Task: estimate the ML-r²SCAN+U shifted to the HSE06 gap result for tetragonal Ni2PdF6 [No. 136].
Answer: maximum theoretical PV efficiency for a 0.5-micrometer-thick absorber (direct absorption only) 0.0 %

Q: What does ML-r²SCAN shifted to the HSE06 gap give for tetragonal YZnSbO [No. 129]?
A: The maximum theoretical PV efficiency for a 0.5-micrometer-thick absorber (direct absorption only) is 7.3 %.